The numbers that follow are not calculations or measurements: all are machine-learned estimates of what the specified method would give. Some random noise has been added.

Checked the ML-estimated r2SCAN+rVV10 relaxed work of separation for the interface between Fe(110) and BaO-terminated BaTiO3(001) (cubic perovskite type) containing 6.3e14 sulfur atoms per square centimetre (remark: this method failed a lab check: a work of adhesion's change between two substrates) and got about 0.45 J/m².
Result for CuAu(101) on TaB(111) (CrB type) with 1.3e15 atoms/cm² of carbon trapped beneath the film (remark: this method has passed no lab check, and failed one on pairs that react), ML-estimated r2SCAN+rVV10 level, separation energy per unit area (after relaxation, impurity kept on the side that minimizes the energy): about 1.5 J/m².
Evaluating the relaxed work of separation (impurity left on the energetically preferred surface) for Ta(110) on WSi2(101) (molybdenum disilicide type) with carbon impurities at 1.4e15 cm⁻² between them (remark: this method has passed no lab check, and failed one on pairs that react) with ML-estimated r2SCAN+rVV10 gives about 1.92 J/m².
Next is the Pt(001)/Pd-terminated PdCoO2(0001) (delafossite type) boundary decorated with 0.82 ML of oxygen (remark: this method has passed no lab check, and failed one on pairs that react), where ML-estimated r2SCAN+rVV10 puts the relaxed separation work at 2.78 J/m².
Here the impurity-modified work of separation for Li(110) on N-terminated Ta2N(-12-11) (ε-Fe2N type) with 3.9 fluorine atoms per square nanometre trapped beneath the film (remark: not checked against measurements) is given by ML-estimated r2SCAN as 2.14 J/m².
For a system consisting of Ta2C(0001) (anti-CdI2 type) coated with Ir(111), with 8.6e14 carbon atoms per square centimetre at the boundary (remark: this method has passed no lab check, and failed one on pairs that react), the ML-estimated r2SCAN+rVV10 relaxed film-substrate work of separation is 5.61 J/m².
With the ML-estimated r2SCAN functional, the impurity-modified work of separation for Mo(110) deposited over 4.7e14 sulfur atoms per square centimetre on Mo2C(101) (ζ-Fe2N type) (remark: not checked against measurements) works out to 1.49 J/m².
Question: For the W(110)/Ta2C(01-11) (anti-CdI2 type) stack with 4.6 hydrogen atoms per square nanometre between the layers (remark: this method has passed no lab check, and failed one on pairs that react), what is the work of separation in ML-estimated r2SCAN+rVV10? Answer: 3.8 J/m².
For the relaxed separation work (lower of the values for leaving the impurity on the film or on the substrate) for Ag(001) deposited over an amount of oxygen equivalent to 2/3 ML on HfGeO4(001) (scheelite type) (remark: this method failed a lab check: a work of adhesion's change between two substrates), the ML-estimated r2SCAN+rVV10 value is 0.4 J/m².
[ML-estimated r2SCAN+rVV10] The work of separation for a film of TiN(001) on MoB(112) (α-MoB type) with 9.1 atoms of carbon per square nanometre at the interface (remark: this method has passed no lab check, and failed one on pairs that react) is about 1.6 J/m².
The entry for the Fe(110)/Sn-terminated Zr2SnC(0001) (211 MAX type) interface after the addition of nitrogen at a coverage of 0.79 ML (remark: this method has passed no lab check, and failed one on pairs that react) records the ML-estimated r2SCAN+rVV10 relaxed work of adhesion as 0.70 J/m².
Checked the ML-estimated r2SCAN+rVV10 work of separation after relaxation for Sb(0001) on Sc2O3(110) (bixbyite type) with an amount of oxygen equivalent to 2.00 ML between them (remark: this method failed a lab check: a work of adhesion's change between two substrates) and got 0.9 J/m².
